# Output of a DFT surrogate for possibly hypothetical materials (not first-principles results)

With ML-PBEsol+SOC, we obtain for TaFeWN3 (space group P6222) an electrical resistivity at 300 K of 81 uOhm cm.